ML estimates for materials that may not exist.

interface between Tl(0001) and Al-terminated Ti<sub>2</sub>AlC(0001) by ML-r2SCAN+rVV10 (remark: this method failed a lab check) => work of adhesion (at most twice the metal's surface energy) 0.93 J/m²